ML estimates

Within ML-r²SCAN+rVV10, Na5SbTe4I2 (space group Amm2) is found to have a hole effective mass of 0.99 m0.

Within ML-r2SCAN, RbP (space group P212121, #19) is found to have a bulk modulus of 19.0 GPa.

Within an ML model of a dielectric-dependent hybrid + spin-orbit coupling, the interface of La0.5Bi0.5Al0.25Sc0.75O3 with PbTi0.75Hf0.25O3 grown on LaAl0.5Ga0.5O3(001) (remark: this method failed a lab check) is found to have a ΔE_c (PbHf0.25Ti0.75O3 relative to La0.5Bi0.5Al0.25Sc0.75O3) of -1.07 eV.

Within ML-r2SCAN, a Zr2MoScCN(010) slab (space group Cmcm, #63) is found to have a work function φ of 3.05 eV.